Estimated by a model fitted to DFT

[estimated r2SCAN+rVV10] OsAl₂(001) (I4/mmm)/Ge(100) (Fd3̄m) stack: work per unit area to separate the interface into two free surfaces = 1.9 J/m²
[estimated r2SCAN+rVV10] LaTe(100) (Fm3̄m)/CoSi(100) (P2₁3) stack: work per unit area to separate the interface into two free surfaces = 2.2 J/m²